Surrogate-model predictions

| crystal | space group | case | theory | result |
|---|---|---|---|---|
| diamond-cubic Ge | Fd-3m | interstitial Cr next to interstitial Na | ML-HSE06 | binding energy of the complex (EF at the CBM, > 0 is attractive) 0.37 eV |
| sinoite (Si2N2O) | - | Mo_Si–Mg_Si | ML-HSE06 | binding energy of the complex (EF at midgap, > 0 is attractive) 0.87 eV |
| 4H-SiC | No. 186 | Cr_i–Pt_Si | ML-estimated HSE06 | binding energy of the complex (Pt_Si^0 + Cr_i^+2 -> (Pt_Si-Cr_i)^+2, > 0 is attractive) 1.03 eV |
| cuprite Cu2O | - | Ni_i–F_i | estimated HSE06 | binding energy of the complex (F_i^0 + Ni_i^+1 -> (F_i-Ni_i)^+1, > 0 is attractive) 1.14 eV |
| hexagonal GaN | - | O_i–P_N | estimated HSE06 | binding energy of the complex (EF at the CBM, > 0 is attractive) 0.18 eV |
| Ga1 In1 O4 Zn1 | No. 10 | H_i–Fe_i, chemically ordered alloy | ML-predicted HSE06 | binding energy of the complex (Fe_i^0 + H_i^+1 -> (Fe_i-H_i)^+1, > 0 is attractive) 0.35 eV |
| sapphire (Al2O3) | - | Sc_Al–S_O | estimated HSE06 | binding energy of the complex (EF at the VBM, > 0 is attractive) 0.72 eV |
| O4 Si1 Zr1 | No. 141 | Ti_Si–Mn_Zr | ML-estimated HSE06 | binding energy of the complex (Mn_Zr^0 + Ti_Si^0 -> (Mn_Zr-Ti_Si)^0, > 0 is attractive) 0.26 eV |
| monoclinic ZrO2 | P21/c | Ba on Zr's site next to Nb on Zr's site | ML-predicted HSE06 | binding energy of the complex (EF at the CBM, > 0 is attractive) -0.23 eV |
| tetragonal SrTiO3 | No. 140 | H_i–As_Ti | ML-estimated HSE06 | binding energy of the complex (EF at the CBM, > 0 is attractive) 0.23 eV |
| β-Ga2O3 | No. 12 | Sr_Ga–Si_Ga | estimated HSE06 | binding energy of the complex (Si_Ga^+1 + Sr_Ga^0 -> (Si_Ga-Sr_Ga)^+1, > 0 is attractive) 0.36 eV |
| Hf1 O2 | No. 29 | W_Hf–Re_Hf | ML-predicted HSE06 | binding energy of the complex (Re_Hf^+3 + W_Hf^+2 -> (Re_Hf-W_Hf)^+5, > 0 is attractive) -0.7 eV |
| zinc-blende CdTe | F-43m | Mn on Cd's site next to interstitial Li | surrogate HSE06 | binding energy of the complex (EF at the VBM, > 0 is attractive) -0.1 eV |
| 2H-MoS2 | No. 194 | Mn_i–Cu_Mo | estimated HSE06 | binding energy of the complex (EF at the VBM, > 0 is attractive) 1.46 eV |
| HfSiO4 | I41/amd | Al on Si's site next to P on O's site | ML-estimated HSE06 | binding energy of the complex (Al_Si^-1 + P_O^+7 -> (Al_Si-P_O)^+6, > 0 is attractive) 3.24 eV |
| zinc blende GaAs | No. 216 | Be_Ga–As_Ga | ML-HSE06 | binding energy of the complex (neutral pair from neutral constituents, > 0 is attractive) 1.16 eV |
| Hf1 O4 Zr1 | No. 7 | In_Zr–B_Hf, chemically ordered alloy | estimated HSE06 | binding energy of the complex (B_Hf^-3 + In_Zr^-1 -> (B_Hf-In_Zr)^-4, > 0 is attractive) -0.08 eV |
| tetragonal GeO2 | - | Ga_Ge–Cu_Ge | surrogate HSE06 | binding energy of the complex (EF at the VBM, > 0 is attractive) 0.56 eV |
| anatase TiO2 | No. 141 | Fe_Ti–Al_Ti | ML-HSE06 | binding energy of the complex (Al_Ti^0 + Fe_Ti^+1 -> (Al_Ti-Fe_Ti)^+1, > 0 is attractive) 0.41 eV |
| α-quartz SiO2 | P3221 | F on O's site next to S on O's site | ML-estimated HSE06 | binding energy of the complex (F_O^+1 + S_O^0 -> (F_O-S_O)^+1, > 0 is attractive) 0.59 eV |
| rutile SnO2 | No. 136 | H_i–Mo_Sn | ML-estimated HSE06 | binding energy of the complex (Mo_Sn^0 + H_i^+1 -> (Mo_Sn-H_i)^+1, > 0 is attractive) 0.2 eV |
| B1 N1 | No. 216 | Y_B–C_B | ML-HSE06 | binding energy of the complex (EF at the VBM, > 0 is attractive) 0.13 eV |
| cubic Sc2O3 | - | N_i–In_Sc | ML-HSE06 | binding energy of the complex (In_Sc^0 + N_i^0 -> (In_Sc-N_i)^0, > 0 is attractive) 0.06 eV |
| C | No. 227 | Sn_C–Ga_C | surrogate HSE06 | binding energy of the complex (EF at the CBM, > 0 is attractive) -2.42 eV |